Output of a DFT surrogate for real and hypothetical materials:

## LiRbO in I4/mmm, (111) surface
ML-DFT-r2SCAN results
surface energy: 0.34 J/m2

## glassy Ga₃₆.₄Ta₅O₄₁.₆N₁₇
ML-DFT-r2SCAN results
remark: a learned potential made the glass
formation energy: -1.85 eV/atom

## tetragonal TmCuN₂(102) slab in P4/nmm
ML-DFT-r2SCAN results
surface energy: 1.29 J/m2

## glassy Te-Sc-B-O (cation ratio Te:Sc:B = 42:30:28)
ML-r2SCAN+rVV10 results
remark: a learned potential made the glass
density: 4.33 g/cm³

## orthorhombic ZrGeTe₄ in Cmc2₁, N atom occupying a Te lattice site
ML-r2SCAN+rVV10 with HSE06 band edges results
remark: further charges may be stable
transition level above valence band (0/-1): 0.04 eV

## NaYS₂(0001) (R-3m) deposited on CdS(111)A (F-43m), coincidence cell 2
ML-r2SCAN+rVV10 with HSE06 band edges results
valence offset (film less substrate): -0.52 eV

## crystalline Zr₃MoC₄–a-ZrO₂ interface
ML-DFT-r2SCAN results
remark: a learned potential made the glass; this method failed a lab check
effective work function: 4.04 eV

## triclinic SrSi₄Sb₉ in P-1
ML-r2SCAN+U results
electron effective mass: 0.38 m_e

## orthorhombic LaAgO₃(101) slab in Pnma
ML-DFT-r2SCAN results
surface energy: 0.81 J/m2

## glassy Mg-Al-Si-O (cation ratio Mg:Al:Si = 46:28:26)
ML-DFT-r2SCAN results
remark: a learned potential made the glass
formation energy: -2.97 eV/atom

## Rh(100)/ML α-In₂Se₃ (octahedral In down) junction
ML-r2SCAN+rVV10 results
unrelaxed work of separation: 3.63 J/m²

## monolayer Bi2Te3 on RuAl(110)
ML-r2SCAN+rVV10 results
unrelaxed work of separation: 2.33 J/m²